- Y2Ag3Al5 [I-4c2]: ML-r²SCAN characteristic Debye temperature Θ 341 K
- Ta8Pt3 [C2/m]: ML-r²SCAN characteristic Debye temperature Θ 301 K